monoclinic BaPdO₃ (P2₁/m), Ir interstitial by ML-hybrid DFT (HSE06) (remark: further charges may be stable) → transition level above valence band (+1/0) 1.6 eV
monoclinic SrAl₄O₇(110) deposited on cubic Si(100) by ML-r2SCAN+rVV10 (remark: this method failed a lab check) → work of separation 1.8 J/m²